Estimates, from a fitted model

We note that Ba2V2Cr3O2 (space group I4/mmm) has an ML-estimated c-axis lattice constant of 9.59 ångströms.
We note that Ce₀.₁₅La₀.₈₅H₀.₉₂I₂ (space group P6₃/mmc) has an ML-estimated c-axis lattice constant of 13.25 ångströms.